These calculated values have been blurred a little, so none is exact.

For the transition level above valence band (+2/+1) for the carbon-sulfur pair (C_B–S_N) in c-boron nitride (remark: C_B–S_N can rearrange into a lower defect), the approximate r²SCAN value is about 3.44 eV.
In the approximate PBE0 description of the hydrogen-hydrogen pair (Hᵢ–Hᵢ) in HfZrO₄ (hafnium zirconate) (Pc, no. 7, ordered mixed crystal), the transition level above valence band (0/-2) is about 4.20 eV.
We report the approximate r²SCAN transition level above valence band (+1/-1) for the vacancy-hydrogen pair (V_O–Hᵢ) in hafnon (hafnium orthosilicate) (remark: the atom fills the vacancy) as about 5.0 eV.
With exchange and correlation described by approximate r²SCAN, the transition level above valence band (-1/-3) for boron replacing beryllium (B_Be) in wurtzite beryllia is about 7.50 eV.
